{"formula": "F in Ti at 700 K", "xc": "ML-r²SCAN", "ΔG_seg at grain boundaries [eV]": -0.16}